Machine-learning estimates, not calculations

Hf0.5Zr0.5O2 in hafnia's polar orthorhombic form, with Hf and Zr in alternate (001) planes, first-neighbour pair formed by a single Zr vacancy and Sr substituting for Hf by ML-estimated HSE06 => binding energy (positive if they attract) (Sr_Hf(-2) + v_Zr(-4) → Sr_Hf–v_Zr(-6)) -0.68 eV
In0.5Ga0.5As, with In and Ga in alternate (001) planes (the real alloy is mostly random), Li_In-As_i pair by estimated HSE06 => binding energy, neutral complex from neutral partners 2.41 eV
germanium, Te occupying one Ge site next to F at an interstitial site by ML-estimated HSE06 => binding energy (positive if they attract) (Fermi level at the conduction band's bottom) 0.79 eV
wurtzite GaN, La_Ga-V_N complex by surrogate HSE06 => fixed-charge binding energy (q = +2) 1.25 eV